Surrogate-model predictions for real and hypothetical materials (not first-principles results).

- ZrCrNO6 in P42nm, temperature: 300 K: ML-r2SCAN+U isotopically pure lattice thermal conductivity 5 W/(m K)
- Nb2Al4BaO12 in P63/mmc: ML-r²SCAN mean linear thermal expansion at 300 K 5 ppm/K
- NbKGe2O7(100) slab in P4bm: ML-r²SCAN ionization energy 6.1 eV
- inverse perovskite Ti3InN(110) grown on hexagonal InGaO3(11-20), coincidence cell 2: ML-r2SCAN+rVV10 (remark: this method failed a lab check) work of separation 4.2 J/m²
- Be2CrGeO5 in P3121, temperature: 300: ML-r²SCAN mean lattice thermal conductivity with one isotope of each element at 300 K by the Boltzmann equation in r2SCAN 18 W/(m K)
- La2Y2FeSn in Cm: ML-r²SCAN plasma frequency 1.6 eV
- In2Ag2Se3S in C2, strontium incorporated on the silver sublattice: ML-r2SCAN+rVV10 with HSE06 band edges (remark: further charges may be stable) transition level above valence band (+1/0) 1.1 eV
- AgYBaTeSe2 in I41/amd: ML-r2SCAN and r2SCAN+rVV10 static dielectric constant 16